Estimates, from a fitted model

# ML-estimated thermal conductivity k [W m⁻¹ K⁻¹]; ML-estimated Young's modulus [GPa]; ML-estimated Debye temperature θ_D [K]; ML-estimated rigidity modulus [GPa]
CaKF$_3$, 4.44 70 419 28
Ir$_4$Sr$_3$F$_{18}$, 1.21 46.3 229 18
TeSe$_2$, 1.59 36.8 160 14
Al$_2$Rb$_3$F$_9$, 2.12 50 313 20
FeSbPd, 11.0 91 237 32
B$_2$Pb$_2$Se$_5$, 0.87 35.9 164 14
Hf$_{1.12}$Ir$_{0.98}$Sb$_{0.891}$Bi$_{0.009}$, 6.1 193 268 75
NaHoW$_2$O$_8$, 2.68 105 329 41
NbPr$_3$O$_7$, 0.93 169 415 67
Yb3Fe5S12, 3.22 73 281 27
Fe$_{1.7}$La$_{0.3}$BO$_4$, 3.95 148 510 55
AuAlO$_2$F$_2$ (Pca2$_1$), 3.89 110 348 44
NiHoP, 14.4 166 349 64
Sc0.1Yb1.9Si2O7, 4.49 188 490 67
NiErN, 16.3 201 361 78
LiBiSe2, 0.81 52 204 21
EuAl9Cu2, 27.9 124 409 50
Al$_2$LuRbTe$_3$Se$_2$, 0.87 33.6 163 13
ordered Cd$_2$Sn$_{0.75}$Ge$_{0.25}$, 22.6 52 182 19
SrSn$_{0.08}$Ti$_{0.92}$O$_3$, 6.4 258 511 100
InZnAlS$_4$, 2.57 63 304 24
As$_2$CsEuO$_7$, 2.52 63 269 24
NiHfSb, 11.0 159 284 59
BiFe$_4$Ce$_4$, 1.42 68 203 25